triclinic InNpCd2Cl8 (P-1, No. 2)
functional: ML-r²SCAN+rVV10 shifted to the HSE06 gap
Δn(λ → ∞): 0.069

orthorhombic RbLa2CuSeTe3 (Cmcm, No. 63)
functional: ML-r²SCAN+rVV10
E_coh: 4.53 eV/atom

Hf3Zr3Al5Pt (Cmmm)
functional: ML-r2SCAN
real part ε_1 of the complex permittivity for 633 nm light: -1.0

hexagonal AlNiAs (P-62m, No. 189)
functional: ML-r2SCAN
B/G: 2.88

orthorhombic RaH2 (Pnma, No. 62)
functional: ML-r2SCAN
polaron mass for electrons: 0.90 m₀

ZrPt6Cu (P4/mmm)
functional: ML-r2SCAN
fraction of incident sunlight absorbed by an opaque specimen: 36.8 %

hexagonal Y3Mn2NiGe2Os (P-62m, No. 189)
functional: ML-r2SCAN
reflectance at 650 nm: 49.2 %

cubic NbRuAuGa (F-43m, No. 216)
functional: ML-r2SCAN
E_coh: 4.88 eV/atom

H8Ni6ZnAlSb8 (F-43m)
functional: ML-r2SCAN
volume per atom: 14.1 Å3/atom

Ga2SiSe (I-42d), Mg on Ga's site
functional: ML-r²SCAN with HSE06 band edges
remark: further charges may be stable
transition level ε(0/-1) measured down from the CBM: 1.22 eV

Mn3Al2B2 (Cmmm)
functional: ML-r2SCAN
largest intraband plasma frequency: 3.73 eV

monoclinic K3B3O4(OH)4 (Cc, No. 9)
functional: ML-r2SCAN
highest shear-mode piezoelectric charge coefficient: 17.0 pC/N

triclinic KRb2Au3Br12O36 (P-1, No. 2)
functional: ML-r2SCAN
effective LO phonon energy ħω_LO: 34.1 meV

orthorhombic NaFeCO4 (Pnma, No. 62), evaluated at temperature T = 300 K
functional: ML-r²SCAN+U
anharmonic linewidth/frequency (heat-capacity-weighted, %): 3.55

P16H12HfN8 (C2/c)
functional: ML-r²SCAN+rVV10
universal anisotropy index (5G_V/G_R + K_V/K_R − 6): 2.01

tetragonal Sr2NiGa7 (P-4m2, No. 115)
functional: ML-r2SCAN
interband imaginary permittivity ε″ at 2 eV: 24.4